- Co2Mn(PO4)2 in P21/c: ML-HSE06, on the structure from r2SCAN+U, of the electrons alone, at long wavelengths birefringence 0.032
- Ta3B2As in P6_3/mmc: ML-r2SCAN interband ε2 (2 eV) 20.1